Surrogate-model predictions

hexagonal YB2 (11-20) on orthorhombic Bi2S3 (100) by ML-predicted r2SCAN+rVV10 (remark: this method failed a lab check: work of separation) → work of separation 2.3 J/m²
WC-type ZrTe (10-10) on spinel MgSc2S4 (100) by ML-predicted r2SCAN+rVV10 (remark: this method failed a lab check: work of separation) → work of separation 0.5 J/m²
bcc W (110) on tetragonal CuInS2 (103) by ML-predicted r2SCAN+rVV10 (remark: this method failed a lab check: work of separation) → work of separation 2.6 J/m²
L12 Ni3Si (110) on ε-Cu15Si4 (110) by ML-predicted r2SCAN+rVV10 → work of separation 4.3 J/m²
orthorhombic ScGe (111) on trigonal La2O2S (0001) by ML-predicted r2SCAN+rVV10 (remark: this method failed a lab check: work of separation) → work of separation 1 J/m²
Sr (001) bonded to Ti-terminated Ti2GaC (0001) by ML-predicted r2SCAN+rVV10 (remark: this method has passed no lab check, and failed one on pairs that react) → work of separation 1.7 J/m²
Im-3m Ir3Ge7(100) on Fm-3m Au(100) by ML-predicted r2SCAN+rVV10 → work of separation 2.2 J/m²
P63/mmc Ho(0001) on I4/mmm TiGa3(112) by ML-predicted r2SCAN+rVV10 → work of separation 2.8 J/m²
hexagonal LaCu2 (10-11) on antifluorite Li2O (111) by ML-predicted r2SCAN+rVV10 (remark: this method failed a lab check: work of separation) → work of separation 0.7 J/m²
hexagonal Ru (0001) on B2 VTc (111) by ML-predicted r2SCAN+rVV10 → work of separation 5.2 J/m²
β-WP2 (010) on trigonal PtSe2 (0001) by ML-predicted r2SCAN+rVV10 → work of separation 0.3 J/m²
cubic Cu3Au (111) on D022 NbGa3 (001) by ML-predicted r2SCAN+rVV10 → work of separation 2.8 J/m²
WC-type MoP (10-11) on hexagonal YGa2 (0001) by ML-predicted r2SCAN+rVV10 → work of separation 3 J/m²
tetragonal Hf5Te4 (100) on orthorhombic LiC (011) by ML-predicted r2SCAN+rVV10 (remark: this method failed a lab check: work of separation) → work of separation 0.2 J/m²
rhombohedral KNdTe2 (10-14) on tetragonal TeO2 (101) by ML-predicted r2SCAN+rVV10 → work of separation 0.8 J/m²
Cmcm YGe3(010) on C2/m Al2O3(100) by ML-predicted r2SCAN+rVV10 (remark: this method failed a lab check: work of separation) → work of separation 0.9 J/m²
Pm-3n W(110) on Pm-3m Ca3SnO(110) by ML-predicted r2SCAN+rVV10 (remark: this method failed a lab check: work of separation) → work of separation 2.4 J/m²
cubic Pd3Sn (100) on orthorhombic Pd7Se4 (010) by ML-predicted r2SCAN+rVV10 → work of separation 2.5 J/m²
Fm-3m PtIn2(111) on Fm-3m CoSi2(111) by ML-predicted r2SCAN+rVV10 → work of separation 1.8 J/m²
tetragonal TaP (001) on rhombohedral BaTiF6 (01-12) by ML-predicted r2SCAN+rVV10 (remark: this method failed a lab check: work of separation) → work of separation 1.3 J/m²
P-3m1 Ag2F(10-10) on Fd-3m Ge(111) by ML-predicted r2SCAN+rVV10 (remark: this method failed a lab check: work of separation) → work of separation 1.6 J/m²
hexagonal NbSi2 (10-10) on cubic Pd3Sn (100) by ML-predicted r2SCAN+rVV10 → work of separation 4.1 J/m²
tetragonal CoGa3 (100) on hexagonal Ho (0001) by ML-predicted r2SCAN+rVV10 → work of separation 3.3 J/m²
Fm-3m Ag(111) on P6/mmm CoSn(0001) by ML-predicted r2SCAN+rVV10 → work of separation 2.3 J/m²